Estimates, from a fitted model

# ML-estimated band gap [eV]
MgCrO2 2.81
Cs2AgBr2Cl 3.82
SO1.98N0.02 (P4_2/mnm) 3.51
Rb2Na2GeSe4 2.44
K6Zr2.44V1.56S22 (potassium zirconium vanadium sulfide) 1.76
InH3P2O5 5.00
Al0.13Ga0.87Sb (aluminum gallium antimonide) 0.87
Zn0.6Ca0.4Ga2O4 (zinc calcium gallium oxide) 4.38
Sr2BNbO6 (I4/m) 3.75
Cs3BiSbCl9 2.81
ZnGeInN3 2.14
Cs0.97K0.03EuAsS3 1.72
Ba5(As2Se5)2 1.57
Co0.02Rh1.98O3 (cobalt rhodium oxide) (R-3c) 1.65
N6O0.94Cu0.06 3.09
BaCaSO 3.91
Li2Hg3S4 (lithium mercury sulfide) 2.15
Zn7TaSi2N9 3.03
Ba0.99La0.01SnO3 (Pm-3m) 3.26
Zr0.9Sn0.1Se2 0.98
Rb2LiC3Se3O9F9 5.26
Gd4Ge2S3O7 3.41
BaAg2BRhS5 2.00
Sr2AlTiSi2O9F 4.01